Rough figures, taken from calculations and perturbed at random.

As for the Si–vacancy complex (Si_Ge–V_O) in rutile germanium dioxide, the metastable donor level (0/1+) above Ev with approximate hybrid DFT (HSE06) comes out at 2.22 eV.
Approximate r²SCAN+rVV10 puts the interfacial work of separation for cubic Nb3Ge(110) deposited on cubic InAs(110) (remark: this method failed a lab check: work of separation) at 3.17 J m⁻².
In approximate r²SCAN (VASP, relaxed), the segregation energy with respect to a bulk site associated with substitutional P on Si site 2 of plane 5, with 4 Si nearest neighbors, in sample 1 of an amorphous Ti0.33Si0.67 contact to Si is -0.21 eV.
Modelling wide sample 3 of the Si0.5Ge0.5/amorphous Ti0.50(Si,Ge)0.50 interface with Al in place of Si at site 1 of layer 3 (surrounded by 1 Ge and 3 Si) with approximate r²SCAN (VASP, unrelaxed, k points: 3), one finds that the change in electron barrier height (ΔΦB,n) is about 0.22 eV.
The value we adopt for the approximate r²SCAN+rVV10 with HSE06 band edges p-type barrier height of cubic RbCaF3(100) covered by hexagonal MgB2(10-11) (remark: this method failed a lab check: a barrier's change between two metals on one substrate) is 6.6 eV.
[approximate DFT (r2SCAN)] The dopant segregation energy (interface minus Si bulk) for Tl_Ge or Tl_Si at the Si0.75Ge0.25/Si(001) interface (2D concentration of 0.84×10¹⁴ atoms per cm²) (remark: the alloy is an ordered stand-in) is about -0.09 eV.
We report the approximate DFT (r2SCAN) dopant segregation energy (interface minus Si bulk) for Br_i at the Si/Si0.75Ge0.25(001) heterointerface (2D concentration of 1.66×10¹⁴ atoms per cm²) (remark: the alloy is an ordered stand-in) as 0.01 eV.
At the approximate r²SCAN+rVV10 with HSE06 band edges level, the hole barrier from HfSe2 into BiOCl for the 2D heterostructure BiOCl/HfSe2 (remark: this method failed a lab check: barrier for holes) is about 1.84 eV.
Approximate DFT (r2SCAN) predicts the ΔE relative to the closest pair (lowest found, q = +3, d = 5.13 Å) for the Al–W complex (Al_In–W_In) in cubic indium oxide to be 0.4 eV.
Evaluating the metastable acceptor level (1-/0) above Ev for O on N's site in Si2N2O (Cmc21) with approximate hybrid DFT (HSE06) gives 4.21 eV.
Based on approximate hybrid DFT (HSE06), the pairing energy for neutral defects (positive means attraction) for the Al–Si complex (Al_C–Si_C) in diamond (carbon) is estimated at about -0.66 eV.
Approximate r²SCAN+rVV10 with HSE06 band edges predicts the electron barrier from AlInAs2 into WSe2 for tetragonal AlInAs2(112) [zincblende (110)] covered by hexagonal WSe2(0001) to be 0.52 eV.
The ΔG_seg at grain boundaries for Ba dissolved in Pd at 850 K, according to approximate DFT (r2SCAN), is about -1.00 eV.
With exchange and correlation described by approximate DFT (r2SCAN), the transition level (2-/0) above Ev for the La–Sc complex (La_Hf–Sc_Hf) in HZO (Pc, chemically ordered alloy) (remark: the host may rearrange around La_Hf–Sc_Hf(0)) is 0.2 eV.
System: Li dissolved in Cu at 800 K; functional: approximate DFT (r2SCAN); segregation energy at the most favourable site: about -0.24 eV.
Using approximate DFT (r2SCAN), we find that the diffusional activation energy for the Mo–vacancy pair moving on the Nb sublattice in niobium is 4.10 eV.
Result for Mg_Ge or Mg_Si at the Si0.5Ge0.5/Si(111) interface (2D concentration of 1.95×10¹⁴ atoms per cm²) (remark: the alloy is an ordered stand-in), approximate DFT (r2SCAN) level, segregation energy E_seg from the Si0.5Ge0.5 interior: about 0.00 eV.
Next is the N–vacancy complex (N_O–V_O) in cassiterite (tin dioxide) (remark: N_O–v_O(+6) may not be converged; the host may rearrange around N_O–v_O(+6); N_O(+5) can rearrange into a lower defect; N_O(+5) may not be converged; the host may rearrange around N_O(+5)), where approximate hybrid DFT (HSE06) puts the pairing energy for p-type limit, EF = Ev (positive means attraction) at -2.01 eV.
